Estimates for ideal, clean interfaces

When I41md NbP(001) on Pnma Ca2Ge(100) is calculated with estimated r2SCAN+rVV10 (remark: this method failed a lab check: work of separation), the W_sep is 1.88 J/m².

When L12 VRh3(110) grown on cubic CdSe(110) is calculated with estimated r2SCAN+rVV10 (remark: this method failed a lab check: work of separation), the W_sep is 2.03 J/m².

We ran estimated r2SCAN+rVV10 on hcp Lu(10-10) grown on tetragonal Zr2Ni(101) and found that its W_sep is 2.93 J/m².

We ran estimated r2SCAN+rVV10 on orthorhombic InGaN2(100) [wurtzite (11-20)] grown on hexagonal ZnO(11-20) and found that its W_sep is 3.43 J/m².

When face-centered cubic Ag(111) grown on hexagonal LaGa2(10-12) is calculated with estimated r2SCAN+rVV10, the W_sep is 1.75 J/m².

When fcc Pd(100) grown on cubic ScAs(100) is calculated with estimated r2SCAN+rVV10, the W_sep is 3.26 J/m².

When Pb(001) on Pd2Si(11−21) (Fe2P structure) is calculated with estimated r2SCAN+rVV10 (remark: this method has passed no lab check, and failed one on pairs that react), the W_sep is 1.49 J/m².

When tetragonal Ti4O5(100) grown on zircon-type ZrSiO4(100) is calculated with estimated r2SCAN+rVV10 (remark: this method failed a lab check: work of separation), the W_sep is 1.53 J/m².

When L12 NbIr3(110) grown on tetragonal VNi3(101) is calculated with estimated r2SCAN+rVV10, the W_sep is 6.47 J/m².

We ran estimated r2SCAN+rVV10 on AlB2-type YSi2(10-10) grown on hexagonal BN(0001) (remark: this method failed a lab check: work of separation) and found that its W_sep is 0.36 J/m².

We ran estimated r2SCAN+rVV10 on hexagonal WC(11-20) grown on fcc Pt(100) and found that its W_sep is 5.72 J/m².

When cubic ScS(100) grown on trigonal Sc2C(01-11) is calculated with estimated r2SCAN+rVV10, the W_sep is 1.11 J/m².

We ran estimated r2SCAN+rVV10 on hexagonal HfB2(11-20) grown on CsCl-type TmTl(111) and found that its W_sep is 2.85 J/m².

When β-Mo2N(100) grown on rhombohedral RbHoS2(10-14) is calculated with estimated r2SCAN+rVV10 (remark: this method failed a lab check: work of separation), the W_sep is 1.23 J/m².

When hexagonal Ta5N6(0001) grown on zinc-blende ZnTe(111)B is calculated with estimated r2SCAN+rVV10 (remark: this method failed a lab check: work of separation), the W_sep is 1.88 J/m².

When cubic AlSb(110) grown on orthorhombic BiInO3(010) is calculated with estimated r2SCAN+rVV10, the W_sep is 1.62 J/m².